According to ML-HSE06+SOC, the junction between Ga0.25In0.75As and Al0.125In0.875P, strained to GaAs (001) (remark: this method failed a lab check) has a band offset VBM(In0.75Ga0.25As) − VBM(In0.875Al0.125P) of 0.66 eV.
According to ML-r²SCAN, amorphous La87Zr13 oxynitride with 41% N (remark: a learned potential made the glass) has a static dielectric constant of 28.3.
According to ML-r²SCAN, the (010) surface of Cu2CdGeTeS3 (Cm) (from the bulk band edges) has an ionisation energy of 5.47 eV.
According to ML-r2SCAN+rVV10, amorphous Si50B27Al13Sr10 oxide (remark: a learned potential made the glass) has a formation energy per atom (E_form) of -2.94 eV/atom.
At the ML-r2SCAN+rVV10 level, monoclinic BaCl4 (C2/m, no. 12) shows an estimated E_gap of 2.83 eV.
At the ML-r²SCAN level, the Co(Ca) alloy at 750 K shows a grain boundary segregation free energy of -1.47 eV.
At the ML-r2SCAN+U+rVV10 level, Rb5TiCl8 (Cmmm) shows a hole mass of 24.5 m_0.
According to ML-HSE, KAsBrF3 (P-1) has an estimated E_gap of 5.27 eV.
According to ML-HSE06+SOC, the junction between Ga0.25In0.75As and Ga0.0625Al0.9375Sb, strained to InP (001) (remark: this method failed a lab check) has a band offset VBM(In0.75Ga0.25As) − VBM(Al0.9375Ga0.0625Sb) of -0.42 eV.
At the ML-r2SCAN+rVV10 level, monoclinic Cs8NaHf3InBi8 (Cm, no. 8) (at 300 K) shows a lattice thermal conductivity κ_pure of isotopically pure material of 0.321 W/m-K.
At the ML-r2SCAN+rVV10 level, amorphous (Nb2O5)0.802(SiO2)0.108(GeO2)0.09 (remark: a learned potential made the glass) shows a formation energy per atom (E_form) of -2.79 eV/atom.
According to ML-r2SCAN+rVV10, GeLaAgSe3 (Pnma) has a hole mass of 0.95 m_0.
At the ML-r2SCAN+rVV10 level, Co(0001) in contact with Na2O(111) (remark: this method failed a lab check) shows a separation work of 0.60 J/m2.
According to ML-r2SCAN+rVV10, trigonal In2GeSe2 (P3m1, no. 156) has a modulus of rigidity of 16.3 GPa.
According to ML-r2SCAN+rVV10 with HSE06 band edges, CoGe(110) on ZrSe3(001) (remark: this method failed a lab check) has an electron barrier height of 0.17 eV.
According to an ML model of a dielectric-dependent hybrid+SOC, CaSnO3/K0.5Na0.5TaO3 on Ba0.5Pb0.5HfO3(001) (remark: this method failed a lab check) has a band offset CBM(K0.5Na0.5TaO3) − CBM(CaSnO3) of -0.03 eV.
At the ML-r2SCAN+rVV10 level, Rh(111) on IrSi(011) (MnP structure) (remark: this method failed a lab check) shows a separation work of 4.12 J/m2.
According to ML-r2SCAN+rVV10, cubic Cs3BiS3 (P213, no. 198) (temperature: 300) has an isotopically pure average lattice thermal conductivity at room temperature (r2SCAN, BTE) of 0.282 W/m-K.
According to ML-r²SCAN, Pt2Au2Cd (Cm) has an estimated E_gap of 0.00 eV.
According to ML-GGA-PBEsol, tetragonal Pt15CdSi8 (I-4m2, no. 119) has a ρ(300 K) of 25.6 uOhm cm.
At the ML-r2SCAN+rVV10 with HSE06 band edges level, Fd-3m CoCr2O4(111) on Fm-3m BaO(100) shows a band offset VBM(CoCr2O4) − VBM(BaO) of -0.40 eV.
According to ML-r²SCAN, a neutral O vacancy in Ra7Ta8O24 (I4/mmm) (O-rich) has an energy of formation of 6.84 eV.
According to an ML model of a dielectric-dependent hybrid+SOC, the junction between β-Ga2O3 and β-Ga1.5In0.5O3, strained to β-Al0.25Ga1.75O3 (010) (remark: this method failed a lab check) has a band offset VBM(β-Ga2O3) − VBM(β-In0.5Ga1.5O3) of -0.07 eV.
At the ML-r²SCAN level, monoclinic Np2Cr2B3 (C2/m, no. 12) shows a formation energy per atom of -0.26 eV/atom.